Estimated by a model fitted to DFT

- cubic Y2O3, first-neighbour pair formed by Na at a site normally held by Y and a single Ta atom replacing Y: ML-predicted HSE06 binding energy of the neutral pair 8.54 eV
- ferroelectric orthorhombic HfO2, silicon substituting for hafnium paired with silicon on the oxygen site: ML-HSE06 binding energy (positive if they attract) (between neutral defects) 2.41 eV
- germanium, C_i-O_i complex: ML-HSE06 binding energy (attraction positive) for C_i(0) + O_i(0) → C_i–O_i(0) 1.26 eV
- zinc-blende SiGe, nearest-neighbor pair of an O_i interstitial and beryllium at a silicon site, an ordered alloy: estimated HSE06 binding energy of the -2 complex 0.22 eV